Estimated by a model fitted to DFT

{"compound": "hexagonal Si3N4(0001) on a GaSe(0001) (P6_3/mmc) substrate", "method": "ML-predicted r²SCAN+rVV10", "W_sep [J/m²]": 0.5}
{"compound": "cubic Li2Se(110) on a rhombohedral Al2O3(0001) substrate", "method": "ML-predicted r²SCAN+rVV10", "W_sep [J/m²]": 1.5}
{"compound": "cubic RuSi(110) on a half-Heusler NdPdBi(100) substrate", "method": "ML-predicted r²SCAN+rVV10", "W_sep [J/m²]": 2.3}
{"compound": "L12 NbIr3(111) on a fcc Co(100) substrate", "method": "ML-predicted r²SCAN+rVV10", "W_sep [J/m²]": 4.6}
{"compound": "trigonal Tm2O2S(0001) on an orthorhombic LaGaO3(110) substrate", "method": "ML-predicted r²SCAN+rVV10", "W_sep [J/m²]": 1.1}
{"compound": "layered antiperovskite Na4OI2(001) on an orthorhombic PdP2O6(010) substrate", "method": "ML-predicted r²SCAN+rVV10", "W_sep [J/m²]": 0.3}
{"compound": "bcc Mo(110) on a C15 YNi2(110) substrate", "method": "ML-predicted r²SCAN+rVV10", "W_sep [J/m²]": 4.3}
{"compound": "orthorhombic RuAs2(101) on a tetragonal BaTiO3(100) substrate", "method": "ML-predicted r²SCAN+rVV10", "W_sep [J/m²]": 1.2}
{"compound": "monoclinic CuAl(001) on a tetragonal GeO2(110) substrate", "method": "ML-predicted r²SCAN+rVV10", "remark": "this method failed a lab check: work of separation", "W_sep [J/m²]": 1.7}
{"compound": "orthorhombic AuSn4(010) on a monoclinic Ag2SiS3(001) substrate", "method": "ML-predicted r²SCAN+rVV10", "remark": "this method failed a lab check: work of separation", "W_sep [J/m²]": 0.5}
{"compound": "tetragonal CuAu(001) on a cubic ZrRh3(100) substrate", "method": "ML-predicted r²SCAN+rVV10", "W_sep [J/m²]": 4}
{"compound": "tetragonal TaAs(001) on an orthorhombic RuGa2(010) substrate", "method": "ML-predicted r²SCAN+rVV10", "remark": "this method failed a lab check: work of separation", "W_sep [J/m²]": 2.6}
{"compound": "fcc Cu(110) on a marcasite-type CuSe2(001) substrate", "method": "ML-predicted r²SCAN+rVV10", "W_sep [J/m²]": 2.2}
{"compound": "cubic ScAl3(100) on a hexagonal BaAg5(10-10) substrate", "method": "ML-predicted r²SCAN+rVV10", "W_sep [J/m²]": 2}
{"compound": "bcc V(110) on a monoclinic As2Te3(201) substrate", "method": "ML-predicted r²SCAN+rVV10", "remark": "this method failed a lab check: work of separation", "W_sep [J/m²]": 3.1}
{"compound": "bcc Ta(100) on a monoclinic ZnWO4(110) substrate", "method": "ML-predicted r²SCAN+rVV10", "remark": "this method failed a lab check: work of separation", "W_sep [J/m²]": 3.5}
{"compound": "tetragonal Ta2Si(211) on a cubic ZrN(100) substrate", "method": "ML-predicted r²SCAN+rVV10", "W_sep [J/m²]": 2.5}
{"compound": "pyrite-type PdSb2(110) on a cubic BAs(110) substrate", "method": "ML-predicted r²SCAN+rVV10", "remark": "this method failed a lab check: work of separation", "W_sep [J/m²]": 1.5}
{"compound": "rutile IrO2(100) on a cubic KTaO3(110) substrate", "method": "ML-predicted r²SCAN+rVV10", "remark": "this method failed a lab check: work of separation", "W_sep [J/m²]": 2.1}
{"compound": "A15 Nb3Te(110) on an orthorhombic CaAg(010) substrate", "method": "ML-predicted r²SCAN+rVV10", "W_sep [J/m²]": 2}
{"compound": "tetragonal La2O2Te(102) on a trigonal CaZn2As2(10-11) substrate", "method": "ML-predicted r²SCAN+rVV10", "W_sep [J/m²]": 0.6}
{"compound": "rhombohedral MoB2(10-11) on a hexagonal NbN(10-12) substrate", "method": "ML-predicted r²SCAN+rVV10", "W_sep [J/m²]": 4.2}
{"compound": "K(110) coating on sinoite-type Si2N2O(010)", "method": "ML-predicted r²SCAN+rVV10", "remark": "this method failed its lab check", "W_sep [J/m²]": 1.2}
{"compound": "hexagonal CdSe(10-10) on a cubic Li2Se(111) substrate", "method": "ML-predicted r²SCAN+rVV10", "W_sep [J/m²]": 0.5}
{"compound": "β′-TaRu(101) on a cubic Si(110) substrate", "method": "ML-predicted r²SCAN+rVV10", "remark": "this method failed a lab check: work of separation", "W_sep [J/m²]": 4}
{"compound": "tetragonal NbPd3(101) on an orthorhombic HfSi2(001) substrate", "method": "ML-predicted r²SCAN+rVV10", "W_sep [J/m²]": 3.8}
{"compound": "cubic KMgF3(100) on a tetragonal Cu2CdSiTe4(001) substrate", "method": "ML-predicted r²SCAN+rVV10", "W_sep [J/m²]": 0.3}
{"compound": "hexagonal Nb4AlC3(0001) on an orthorhombic RuB2(100) substrate", "method": "ML-predicted r²SCAN+rVV10", "W_sep [J/m²]": 4.7}
{"compound": "fcc Au(110) on a tetragonal NbTe4(110) substrate", "method": "ML-predicted r²SCAN+rVV10", "W_sep [J/m²]": 1}
{"compound": "P63/mmc Tl(10-10) on P2/c GdTaO4(001)", "method": "ML-predicted r²SCAN+rVV10", "remark": "this method failed a lab check: work of separation", "W_sep [J/m²]": 0.5}
{"compound": "Pnnm FeAs2(010) on P3121 BaZnO2(0001)", "method": "ML-predicted r²SCAN+rVV10", "W_sep [J/m²]": 0.9}
{"compound": "Fm-3m Al(111) on P-3m1 CaCd2Sb2(0001)", "method": "ML-predicted r²SCAN+rVV10", "remark": "this method failed a lab check: work of separation", "W_sep [J/m²]": 0.9}